Rough figures, taken from calculations and perturbed at random.

The approximate HSE06 functional places the (+1/+2) thermodynamic transition level above the valence band edge for Cl on S's site next to Cl on S's site in 2H-MoS2 (P63/mmc) (remark: Cl_S–Cl_S(+2) has its parts in two layers) at 0.92 eV.
When a substitutional Be impurity at the Al site in wurtzite AlN (P6₃mc, hexagonal) is treated with approximate HSE06, the (−1/0) thermodynamic transition level below the conduction band edge is about 4.45 eV.
The approximate r²SCAN prediction for the migration energy barrier along the [0 0 1] direction of B interstitial migration in ordered ferroelectric Hf₀.₅Zr₀.₅O₂ (charge state -1) is 1.04 eV.
Checked the approximate r²SCAN E_seg (from bulk Si) for interstitial H at the Si₀.₅Ge₀.₅/Si(001) interface (0.84×10¹⁴ per cm²) (remark: the alloy is an ordered stand-in) and got -0.07 eV.
The value we adopt for the approximate r²SCAN migration barrier ΔEm in all three dimensions (upper limit) of Pd interstitial migration in α-quartz SiO₂ (charge state +1, unpaired electrons: 1) is 1.4 eV.
Within the approximate PBE0 approximation, the complex binding energy (N(O)⁺¹ + Sn(Si)⁰ → (N(O)–Sn(Si))⁺¹, > 0 is attractive) for a substitutional Sn impurity at the Si site adjacent to a substitutional N impurity at the O site in α-quartz SiO₂ (P3₂21, trigonal) takes the value 0.40 eV.
Density functional theory with approximate r²SCAN puts the maximum E_saddle among steps that move the dopant for B-vacancy-assisted migration of B-site Zn in zinc-blende BN (charge state -4) (remark: The guest and the vacancy have formal charges of one sign, so they may repel, and be kept together only by the definition) at about 1.59 eV.
Entry for the Σ5(310) grain boundary of W doped interstitially with N at site 1: approximate r²SCAN (Ansatz, on a learned potential's structure, mesh ang: 32) mean segregation energy ΔE_seg per point defect = about -1.68 eV.
Estimated (+1/+2) thermodynamic transition level below the conduction band edge for Cl on O's site next to Mg on Cu's site in Cu2O (Pn-3m) (remark: Cl_O–Mg_Cu can rearrange into a lower defect) (approximate HSE06): about 1.7 eV.
In approximate HSE06+SOC, the ΔEv (first layer relative to the second layer) associated with the interface of Al₀.₉₃₇₅Ga₀.₀₆₂₅As with gallium arsenide on a (110) GaAs substrate is about -0.38 eV.
With approximate r²SCAN, the E_seg (from bulk Si) for interstitial Br at the Ge/Si(110) interface (0.8×10¹⁴ per cm²) (remark: another sort of site lies lower) is -0.36 eV.
Within approximate r²SCAN, the unrelaxed work of adhesion for crystalline AgIr on amorphous ZrO2 with 4.5 O/nm² between them (remark: a learned potential made the glass) comes to 2.09 J m-2.
